Estimates for ideal, clean interfaces

Within ML-r²SCAN+rVV10, CoPt (001) with an iridium monosilicide (101) overlayer is found to have a work of separation of 4.1 J/m². Within ML-r²SCAN+rVV10, dicobalt boride (101) with a copper (111) overlayer is found to have a work of separation of 3.5 J/m². tetragonal lead titanate (100) with an IGZO (11-20) overlayer was studied in ML-r²SCAN+rVV10, where its work of separation equals 1.9 J/m². tellurium trioxide (01-12) with a TmAu (110) overlayer was studied in ML-r²SCAN+rVV10 (remark: this method failed a lab check: work of separation), where its work of separation equals 4.9 J/m². Within ML-r²SCAN+rVV10, Fmmm Cs2P3(001) on R-3c Ga2O3(10-11) is found to have a work of separation of 0.7 J/m². silver gallium sulfide (101) with a platinum (110) overlayer was studied in ML-r²SCAN+rVV10 (remark: this method failed a lab check: work of separation), where its work of separation equals 2.2 J/m². OsAs2 (010) with a magnesium (0001) overlayer was studied in ML-r²SCAN+rVV10 (remark: this method failed a lab check: work of separation), where its work of separation equals 2.1 J/m². Within ML-r²SCAN+rVV10, Fm-3m Th(111) on R-3m Pt2Te3(0001) is found to have a work of separation of 1.7 J/m². P21/m ZrTe3(10-1) on Fm-3m Ir2P(110) was studied in ML-r²SCAN+rVV10, where its work of separation equals 1.9 J/m². Within ML-r²SCAN+rVV10, Fm-3m Ag(100) on C2/m CuAl(10-1) is found to have a work of separation of 2.1 J/m². Within ML-r²SCAN+rVV10, magnesium stannide (111) with a PdCoO2 (01-15) overlayer (remark: this method failed a lab check: work of separation) is found to have a work of separation of 2.6 J/m². Within ML-r²SCAN+rVV10, V3B2 (100) with a Pd3S (111) overlayer is found to have a work of separation of 4.6 J/m². strontium tungstate (001) with a ScRh3 (100) overlayer was studied in ML-r²SCAN+rVV10 (remark: this method failed a lab check: work of separation), where its work of separation equals 1.5 J/m². Within ML-r²SCAN+rVV10, Fd-3m Ge(110) on Pbam Ca2SnO4(010) is found to have a work of separation of 1.7 J/m². Within ML-r²SCAN+rVV10, magnesium bromide (0001) with a bismuth oxyselenide (112) overlayer is found to have a work of separation of 0.2 J/m². Within ML-r²SCAN+rVV10, Pm-3m PrB6(111) on R-3m PtCoO2(0001) is found to have a work of separation of 4.9 J/m². Within ML-r²SCAN+rVV10, Pm-3m CsCl(110) on Cc Cu2GeSe3(010) is found to have a work of separation of 0.3 J/m². Within ML-r²SCAN+rVV10, lithium cobalt oxide (0001) with a manganese aluminum (001) overlayer (remark: this method failed a lab check: work of separation) is found to have a work of separation of 1.5 J/m². Within ML-r²SCAN+rVV10, RbNdO2 (0001) with a Nb6C5 (11-1) overlayer (remark: this method failed a lab check: work of separation) is found to have a work of separation of 0.7 J/m². nickel germanide (101) with a VNi3 (112) overlayer was studied in ML-r²SCAN+rVV10, where its work of separation equals 3.9 J/m². Within ML-r²SCAN+rVV10, the gold (111)/pentatitanium trisilicide (10−10) (Mn5Si3 structure) interface (remark: this method has passed no lab check, and failed one on pairs that react) is found to have a work of separation of 3 J/m². Within ML-r²SCAN+rVV10, strontium yttrium oxide (101) with a barium peroxide (110) overlayer is found to have a work of separation of 0.6 J/m². hafnium (10-10) with a B13C2 (01-12) overlayer was studied in ML-r²SCAN+rVV10, where its work of separation equals 5.7 J/m². Within ML-r²SCAN+rVV10, copper zinc germanium selenide (103) with a Sr2Sn (100) overlayer is found to have a work of separation of 1.6 J/m².